| formula | symmetry | case | method | remark | result |
|---|---|---|---|---|---|
| amorphous Zr57Ta31Ge12 oxide | - | - | ML-r²SCAN+rVV10 | a learned potential made the glass | Young's modulus 114 GPa |
| ZnAu₄Ni₃(114) surface | No. 139 | - | ML-r²SCAN | - | surface energy 1.20 J/m² |
| Ba2Co3Te2Zn4 | Fmmm | - | ML-r²SCAN | - | shear modulus 24.6 GPa |
| Ru₂Pd₃Nb₆Ti₄Se₃₀ | No. 115 | - | ML-r²SCAN | - | shear modulus 17.1 GPa |
| Zr₃Ba₈Sb₄O₂₄ | No. 3 | - | ML-r²SCAN+rVV10 | - | formation energy -2.94 eV per atom |
| Ta-terminated Ta₂N(101̄1) (ε-Fe2N structure)/Ni(111) interface | - | - | ML-r²SCAN+rVV10 | this method failed a lab check | work of separation 4.93 J/m² |
| junction between SrₓPb₁₋ₓHfO₃ (x = 0.5) and KₓNa₁₋ₓNbO₃ (x = 0.5) on BaHf₀.₇₅Ge₀.₂₅O₃(001) | - | - | an ML model of a dielectric-dependent hybrid with spin–orbit coupling | this method failed a lab check | hole barrier from the first layer into the second 0.45 eV |
| monolayer WSe2 on Pt(100) | - | - | ML-r²SCAN+rVV10 | - | unrelaxed work of separation 1.27 J/m² |
| PdInLiO₄ | No. 74 | - | ML-r²SCAN | - | mean lattice thermal conductivity with one isotope of each element at 300 K by the Boltzmann equation in r2SCAN 16.0 W/(m K) |
| MgPd(111) (Pm3̄m)/ThN(100) (Fm3̄m) stack | - | - | ML-r²SCAN+rVV10 | this method failed a lab check | work of separation 2.49 J/m² |
| amorphous Ta0.8Sr0.2O1.6N0.4 on Si | - | - | ML-r²SCAN with hybrid band edges | a learned potential made the glass; this method failed a lab check | electron barrier 0.57 eV |
| Mo₅NiO₈(011) surface | No. 14 | - | ML-r²SCAN | - | surface energy 1.49 J/m² |
| CrMg₃₁Se₃₁ | No. 99 | - | ML-HSE06 | - | estimated band gap 1.96 eV |
| a-B₀.₆Y₀.₄O₀.₉₁N₀.₃₉/Si stack | - | - | ML-r²SCAN with hybrid band edges | a learned potential made the glass; this method failed a lab check | electron barrier 2.08 eV |
| In4Ga3N7 | P1 | (1-10) surface | ML-r²SCAN | - | surface energy 1.60 J/m² |
| O-terminated diamond(100)–PtSn₂ interface | - | - | ML-r²SCAN with HSE06 band edges | this method failed a lab check | electron barrier 3.13 eV |
| 3C-SiC(100)–V₅Si₃ interface | - | - | ML-r²SCAN with HSE06 band edges | this method failed a lab check | electron barrier 0.40 eV |
| LiF(100) (Fm3̄m)/Zr₃SiSe₈(001) (I4̄2m) interface | - | - | ML-r²SCAN+rVV10 with HSE06 band edges | - | valence offset (film less substrate) -3.54 eV |
| amorphous Al96Ti4 oxide | - | - | ML-r²SCAN+rVV10 | a learned potential made the glass | density 3.22 g/cm³ |
| amorphous Ta85Si15 oxide | - | - | ML-r²SCAN | a learned potential made the glass | static dielectric constant 15.4 |
| junction between InₓGa₁₋ₓP (x = 0.5625) and In₀.₀₆₂₅Al₀.₉₃₇₅As₀.₅₆₂₅P₀.₄₃₇₅ on Al₀.₄₃₇₅Ga₀.₅₆₂₅P(001) | - | - | ML-HSE06 with spin–orbit coupling | this method failed a lab check | hole barrier from the first layer into the second 0.29 eV |
| AlScY₂N | No. 123 | - | ML-r²SCAN | - | shear modulus 76 GPa |
| Ca₈Ge₇AsO₂₄ | No. 2 | - | ML-r²SCAN | - | bulk modulus 186 GPa |
| Rh₄V₅Cd₃ | No. 123 | - | ML-r²SCAN | - | formation energy -0.26 eV per atom |
| Ti-terminated Ti₃SiC₂(0001) (312 MAX structure)/Cu(001) interface | - | - | ML-r²SCAN+rVV10 | this method failed a lab check | work of separation 4.23 J/m² |
| MgCu₂(111) (Fd3̄m)/SiO₂(011̄1) (P3₂21) | - | - | ML-r²SCAN+rVV10 with HSE06 band edges | this method failed a lab check | electron barrier 2.59 eV |
| ZrS(001) (P4/nmm)/GaSe(0001) (P6̄m2) stack | - | - | ML-r²SCAN+rVV10 | this method failed a lab check | work of separation 0.34 J/m² |
| K10SnGeAs6 | Pnma | - | ML-r²SCAN | - | mean lattice thermal conductivity with one isotope of each element at 300 K by the Boltzmann equation in r2SCAN 0.47 W/(m K) |
| Y₃TlTe₂ | No. 71 | - | ML-r²SCAN+rVV10 | - | formation energy -1.27 eV per atom |
| lanthanum copper oxysulfide | No. 129 | Cl replacing O (Cl_O) | ML-HSE06 | further charges may be stable | transition level above valence band (+1/0) 2.71 eV |
| ZnPtTi | No. 63 | - | ML-r²SCAN | - | bulk modulus 172 GPa |
| P63/mmc Er(0001) on I4/mcm W5Si3(100) | - | - | ML-r²SCAN+rVV10 | this method failed a lab check | work of separation 3.21 J/m² |